# Machine-learning estimates for possibly hypothetical materials

With ML-r²SCAN, we obtain for tetragonal AlGe2Rh2N [I-4c2] a modulus of rigidity of 56 GPa.
With ML-r2SCAN+rVV10, we obtain for amorphous yttrium tantalum hafnium oxide (Y0.58Ta0.31Hf0.11O1.865) (remark: a learned potential made the glass) a ρ of 6.81 g/cc.
Calculations on a-Ta31.5O47.9N20.5 with ML-r2SCAN+rVV10 (remark: a learned potential made the glass) yield a ΔEf of -2.48 eV per atom.
Calculations on monoclinic TiS3(001) on a cubic CsAu(110) substrate with ML-r2SCAN+rVV10 with HSE06 band edges yield an Ev(TiS3) - Ev(CsAu) of -1.24 eV.